ML estimates for real and hypothetical materials (not simulated directly).

Calculations on Ba10In5Ga4Sn5 [C2/m] with ML-DFT-r2SCAN yield a rms Fermi velocity of 3.2 ×10⁵ m/s. With ML-DFT-r2SCAN, we obtain for C15Rh [Pm-3m] a rms Fermi velocity of 5.4 ×10⁵ m/s. With ML-DFT-r2SCAN, we obtain for La2Mg3AgCu4 [P-4m2] a rms Fermi velocity of 4.7 ×10⁵ m/s. With ML-DFT-r2SCAN, we obtain for Cu6Ge9Ir12Ru8 [P2/m] a rms Fermi velocity of 3.4 ×10⁵ m/s. With ML-DFT-r2SCAN, we obtain for Mg3Mo13 [Amm2] a rms Fermi velocity of 3.9 ×10⁵ m/s. Calculations on NiCrPdZn [Pmmm] with ML-DFT-r2SCAN yield a rms Fermi velocity of 3.1 ×10⁵ m/s. Calculations on MgMo12AsPdAu [Pm-3] with ML-DFT-r2SCAN yield a rms Fermi velocity of 3.1 ×10⁵ m/s. Calculations on Cs2KAg2Br7 [I4/mmm] with ML-r2SCAN+rVV10 yield a rms Fermi velocity of 5.5 ×10⁵ m/s. With ML-DFT-r2SCAN, we obtain for Pd13As2 [P-1] a rms Fermi velocity of 3.4 ×10⁵ m/s. With ML-DFT-r2SCAN, we obtain for Hf4Cr2Si3C3 [C2/c] a rms Fermi velocity of 2.4 ×10⁵ m/s. With ML-DFT-r2SCAN, we obtain for Mg3Rh3In2B [P-62m] a rms Fermi velocity of 5.1 ×10⁵ m/s. Calculations on Zr3Au [Pm-3m] with ML-DFT-r2SCAN yield a rms Fermi velocity of 3.7 ×10⁵ m/s.